ML estimates for real and hypothetical materials (not simulated directly)

Crystal	Symmetry	Method	B/G ratio
rhombohedral Eu4NiRe2O12	No. 160	ML-r2SCAN+U	2.28
Rh4La3As	Pm	ML-DFT (r2SCAN)	4.33
hexagonal BaY2Sn2	No. 187	ML-DFT (r2SCAN)	1.71
monoclinic Ba2Ag2V3	No. 12	ML-DFT (r2SCAN)	2.45
orthorhombic ZrFeB3	No. 63	ML-DFT (r2SCAN)	1.134
trigonal K2V3O8	No. 147	ML-r2SCAN+U	1.70
Ba10Sr3Si6Rh11Au4	R-3m	ML-DFT (r2SCAN)	2.33
triclinic NaLaMgBiF9	No. 2	ML-DFT (r2SCAN)	2.25
monoclinic Sm5Ti3Nb2C10	No. 12	ML-DFT (r2SCAN)	1.60
monoclinic Y4Mg3Pd2	No. 10	ML-DFT (r2SCAN)	2.38
tetragonal In4Co3Ni12Ge12Ru	No. 123	ML-DFT (r2SCAN)	2.40
monoclinic La3Mn2Sn2	No. 7	ML-DFT (r2SCAN)	1.72
Zr2Co3Al	P63/mmc	ML-DFT (r2SCAN)	2.47
tetragonal HfZr2O6	No. 105	ML-r2SCAN+U+rVV10	2.28
tetragonal PrNiPO	No. 129	ML-DFT (r2SCAN)	2.07
triclinic C28H32BaCl2O4P2S4	No. 2	ML-r2SCAN+rVV10	2.36